Compound & Space group & Functional & Remark & Estimated logarithmic volume derivative of the minimum direct bandgap [eV] \\
\hline
PrBiTeO$_{6}$ & P$\bar{3}$1c & ML-r²SCAN+U & 4f levels left out & -1.68 \\
K$_{2}$BiGaS$_{4}$ & Pmn2$_{1}$ & ML-r2SCAN meta-GGA & - & 1.05 \\
CaAl$_{4}$O$_{7}$ & Pmn2$_{1}$ & ML-r2SCAN meta-GGA & - & -2.59 \\
Li3NbO3 & Pmn21 & ML-r2SCAN meta-GGA & - & -0.37 \\
LaCuF6 & R-3 & ML-r2SCAN meta-GGA & - & -0.21 \\
Zn2VIO7 & Pc & ML-r2SCAN meta-GGA & - & 0.82 \\
BaSrMnS$_{3}$ & Pnma & ML-r²SCAN+rVV10 & - & 2.42 \\
Ga$_{3}$BiO$_{6}$ & Cmc2$_{1}$ & ML-r²SCAN+U & - & -0.33 \\
Y2ScCuGeTe5S3 & C2/c & ML-r²SCAN+rVV10 & - & 1.65 \\
ThMnO3 & P63/mmc & ML-r2SCAN meta-GGA & - & 2.07 \\
Ba$_{6}$HfMo$_{3}$Se$_{6}$S$_{8}$ & Fmm2 & ML-r²SCAN+rVV10 & - & 1.03 \\
SrLuGeB$_{2}$P$_{3}$O$_{15}$ & C2/c & ML-r2SCAN meta-GGA & - & -4.94 \\
Y$_{2}$Ag$_{5}$F$_{12}$ & C2/m & ML-r2SCAN meta-GGA & - & 0.39 \\
Na2Hf(OH)6 & R-3 & ML-r²SCAN+rVV10 & - & -3.56 \\
PtCu$_{3}$Hf$_{4}$O$_{12}$ & Im$\bar{3}$ & ML-r2SCAN meta-GGA & - & -0.62 \\
CaBe$_{5}$P$_{4}$ & P6$_{3}$mc & ML-r2SCAN meta-GGA & - & 1.11 \\